Surrogate-model predictions

{"compound": "Zr-terminated SrZrO3 (010) with a La (001) overlayer", "method": "surrogate r²SCAN+rVV10", "remark": "this method failed a lab check: a work of adhesion's change between two substrates", "work of separation [J m-2]": 1.67}
{"compound": "hexagonal AlB2 (10-12)/Mn5Si3-type Y5Si3 (10-10)", "method": "surrogate r²SCAN+rVV10", "work of separation [J m-2]": 2.76}
{"compound": "cubic ZrN (100)/hexagonal TaSi2 (10-10)", "method": "surrogate r²SCAN+rVV10", "work of separation [J m-2]": 2.74}
{"compound": "cubic RbBr (100)/tetragonal LuVO4 (110)", "method": "surrogate r²SCAN+rVV10", "work of separation [J m-2]": 0.24}
{"compound": "bcc Mo (110)/cubic CaS (100)", "method": "surrogate r²SCAN+rVV10", "remark": "this method failed a lab check: work of separation", "work of separation [J m-2]": 1.35}
{"compound": "Mo(110) on KCl(110) (rock salt structure)", "method": "surrogate r²SCAN+rVV10", "remark": "this method failed a lab check: a work of adhesion's change between two substrates", "work of separation [J m-2]": 0.6}
{"compound": "face-centered cubic Ag (110)/rhombohedral TlBiS2 (10-11)", "method": "surrogate r²SCAN+rVV10", "remark": "this method failed a lab check: work of separation", "work of separation [J m-2]": 0.9}
{"compound": "Cmce P(010) on F-43m InSb(110)", "method": "surrogate r²SCAN+rVV10", "work of separation [J m-2]": 0.23}
{"compound": "PtSi (111) with a CuPd (110) overlayer", "method": "surrogate r²SCAN+rVV10", "remark": "this method has passed no lab check, and failed one on pairs that react", "work of separation [J m-2]": 3.18}
{"compound": "P4/mmm NbRu(101) on Fd-3m PrPt2(110)", "method": "surrogate r²SCAN+rVV10", "work of separation [J m-2]": 3.7}
{"compound": "tetragonal TiAl (001)/rhombohedral Ga3PO7 (11-20)", "method": "surrogate r²SCAN+rVV10", "remark": "this method failed a lab check: work of separation", "work of separation [J m-2]": 3.9}
{"compound": "P63/mmc Zr(0001) on R-3m Ba3P2O8(0001)", "method": "surrogate r²SCAN+rVV10", "remark": "this method failed a lab check: work of separation", "work of separation [J m-2]": 0.76}
{"compound": "Im-3m W(110) on I4/mmm TaNi2(001)", "method": "surrogate r²SCAN+rVV10", "work of separation [J m-2]": 5.01}
{"compound": "orthorhombic LaRh (010)/cubic In2O3 (110)", "method": "surrogate r²SCAN+rVV10", "remark": "this method failed a lab check: work of separation", "work of separation [J m-2]": 2.32}
{"compound": "cubic SrHg (110)/orthorhombic BaPd (010)", "method": "surrogate r²SCAN+rVV10", "work of separation [J m-2]": 0.78}
{"compound": "Sr-terminated SrHfO3 (010) with a Mg (0001) overlayer", "method": "surrogate r²SCAN+rVV10", "remark": "this method failed a lab check: a work of adhesion's change between two substrates", "work of separation [J m-2]": 0.73}
{"compound": "trigonal Sc2C (0001)/hexagonal MoC (11-20)", "method": "surrogate r²SCAN+rVV10", "work of separation [J m-2]": 3.37}
{"compound": "bcc K (100)/face-centered cubic Ni (111)", "method": "surrogate r²SCAN+rVV10", "work of separation [J m-2]": 0.92}
{"compound": "cubic TiRu (111)/orthorhombic Y4C5 (110)", "method": "surrogate r²SCAN+rVV10", "work of separation [J m-2]": 3.1}
{"compound": "Sr(111) on Ta2Si(112) (CuAl2 structure)", "method": "surrogate r²SCAN+rVV10", "remark": "this method has passed no lab check, and failed one on pairs that react", "work of separation [J m-2]": 1.91}
{"compound": "hexagonal MgB2 (10-11)/bcc Nb (110)", "method": "surrogate r²SCAN+rVV10", "work of separation [J m-2]": 3.61}
{"compound": "hexagonal MoN (10-10)/pyrite-type CuS2 (100)", "method": "surrogate r²SCAN+rVV10", "work of separation [J m-2]": 1.42}
{"compound": "hexagonal KSnAs (10-10)/tetragonal LaOF (001)", "method": "surrogate r²SCAN+rVV10", "work of separation [J m-2]": 0.73}
{"compound": "α-Th (100)/orthorhombic BiVO4 (010)", "method": "surrogate r²SCAN+rVV10", "remark": "this method failed a lab check: work of separation", "work of separation [J m-2]": 2.93}